Read every value below as a machine-learned estimate of what the stated method would give, not as a calculation or measurement. Some random noise has been added.

Density functional theory with ML-r2SCAN puts the interface segregation energy for an interstitial vanadium atom at the junction of YGe (CrB type) and Si(111) (remark: an idealized interface) at -1.55 eV.
Next is substitutional Bi sitting between the V3Ge film and the SiGe(001) surface (remark: an idealized interface), where ML-r2SCAN puts the segregation energy at about -2.0 eV.
Checked the ML-r2SCAN interfacial segregation energy for Zn occupying one Ge site in the interfacial region of Co/Ge(110) (remark: an idealized interface) and got -1.3 eV.
We consider substitutional Be on the Si site at the interface that Si(001) forms with TaSn2 (remark: an idealized interface), for which the ML-r2SCAN best-site segregation energy is -1.46 eV.
